# Values estimated by a neural network

[ML-r2SCAN+rVV10 shifted to the HSE06 gap] monoclinic PuAgRbCl₆ [P2, monoclinic]: refractive index at 589 nm (along c) = 1.88
[ML-r2SCAN+rVV10 shifted to the HSE06 gap] hexagonal SnHfS₃ [P6₃/mmc, hexagonal]: refractive index at 589 nm (along c) = 3.52
[ML-r2SCAN+rVV10 shifted to the HSE06 gap] Cs2SrCoIBr5 [Cmcm]: refractive index at 589 nm (along c) = 1.82
[ML-r2SCAN shifted to the HSE06 gap] trigonal Mo₂LiK₃O₈ [P3̄m1, trigonal]: refractive index at 589 nm (along c) = 1.85